Learned estimates of DFT results for real and hypothetical materials:

## orthorhombic PuAgSrTe₃ (No. 63)
ML-r2SCAN shifted to the HSE06 gap results
index of refraction along c at a wavelength of 589 nm: 3.24

## Zr3Sn5O16 (Cmmm)
ML-r2SCAN results
optical birefringence: 0.114

## Be3Bi2 (P-3m1)
ML-r2SCAN+rVV10 results
lattice vibrational free energy at 1000 K: -356 meV/atom

## BaSnZr3O9 (P-6c2)
ML-r2SCAN results
maximum thickness-shear-mode (TSM) coupling coefficient k²: 0.6 %

## CaCr(PO4)2 (P-3)
ML-r2SCAN+U results
hole eff. mass (c direction): 4.5 m_e

## AuScSnS3 (Pnma)
ML-r2SCAN results
electron m* (∥ c): 0.73 m_e

## orthorhombic VOF₃ (vanadium oxytrifluoride) (No. 63)
ML-r2SCAN+rVV10 results
TD: 358 K

## orthorhombic WAg₂Cr₆Mn₂ (No. 42)
ML-r2SCAN results
reflectance at the dip: 50.5 %

## KAuBr4 (P21/c)
ML-HSE06 results
estimated minimum direct band gap: 2.18 eV

## monoclinic Bi₂Ga₄Sn₅ (No. 12)
ML-r2SCAN results
lowest plasma frequency ωp: 4.44 eV

## Ba3Pt4Sn4 (Immm)
ML-r2SCAN results
real relative permittivity (n² − k²) at 633 nm: -4.8

## orthorhombic Sr₂PbO₄ (strontium orthoplumbate) (No. 55), (010) slab, from the bulk band edges
ML-r2SCAN results
EA: 3.16 eV

## hexagonal Au₄Pt₁₀Cu₆Nb₃Sc₅Zr₂ (No. 193)
ML-r2SCAN results
ρ × λ (best axis): 18.4 ×10⁻¹⁶ Ω m²

## trigonal Ti₇Si₂NiGe₂O₂₃ (No. 143)
ML-r2SCAN+U+rVV10 results
μ_0M_s: 0.049 T

## trigonal NbBaAsO₆ (No. 149)
ML-r2SCAN results
highest piezoelectric d constant for shear deformation: 8.2 pC/N

## TlSbH2Cl8 (P63mc)
ML-r2SCAN + SOC results
band gap Eg including spin-orbit coupling (r2SCAN): 2.15 eV

## orthorhombic WPdCu₉Zn₃O (No. 44)
ML-r2SCAN results
unscreened free-carrier plasma energy ħω_p: 3.67 eV

## SrAl6Zn5SiAg4 (Cmmm)
ML-r2SCAN results
−ε′/ε″ (633 nm): 0.44

## orthorhombic GeCu₂S₂ (No. 62), 300 K
ML-r2SCAN results
volumetric specific heat at constant volume: 2.17 MJ/(m³ K)

## tetragonal GaZn₂AgTe₄ (No. 121)
ML-r2SCAN+rVV10 results
band gap pressure coefficient: 80 meV/GPa

## monoclinic Sc₄Te₃Se₃ (No. 12)
ML-r2SCAN+rVV10 results
density of states effective mass of holes: 0.51 m_e

## TiAl₃(001)/Zr₃GeO₈(103)
ML-r2SCAN+rVV10 with HSE06 band edges results
remark: this method failed a lab check
p-type Schottky barrier: 4.45 eV

## rhombohedral Au₁₄IrGa₄Mg₃Y (No. 166)
ML-r2SCAN results
largest principal plasma frequency: 4.98 eV

## monoclinic Pb₃ZnNb₂O₉ (lead zinc niobate) (No. 8)
ML-r2SCAN results
e⁻ polaron binding energy: 167 meV

## orthorhombic Ga₄InP₅ (No. 44), 300 K
ML-r2SCAN+rVV10 results
median heat-carrier speed: 2.88 km s⁻¹

## monoclinic Ga₂Ag₂Pd (No. 12)
ML-r2SCAN results
interband part of Im ε(ω) at a photon energy of 2 eV: 16.5

## triclinic Al₃GaO₆ (No. 2), point defect Ti_Ga
ML-r2SCAN, against HSE06's band edges results
depth of the deepest CTL from the closest band edge: 1.78 eV

## Ca2MnPd3Rh4 (F222)
ML-r2SCAN results
fractional change in magnetic moment per fractional change in volume: 0.46

## La3Pt2Ga4 (C2/m)
ML-r2SCAN results
interband part of Im ε(ω) at a photon energy of 2 eV: 17.7

## orthorhombic Al₁₀Mg₂Y (No. 69)
ML-r2SCAN results
interband part of Im ε(ω) at a photon energy of 2 eV: 29.7

## melt-quenched amorphous Si₀.₆₅Sr₀.₂₈Zr₀.₀₇O₁.₂₇N₀.₃
ML-r2SCAN with HSE06's shift results
remark: a learned potential made the glass; this method failed a lab check
n at 633 nm: 1.708

## hexagonal Ni₃ZrB₂ (No. 191)
ML-r2SCAN results
lowest principal unscreened plasma frequency: 4.01 eV